crystal; symmetry; method; result
amorphous As67La24Mg9 oxide; -; an ML model of a learned potential; volumetric mass density 4.37 g/cm3
Zn3Mg2Se5(001) surface; #119; ML-r²SCAN+rVV10; surface energy γ 0.66 J/m^2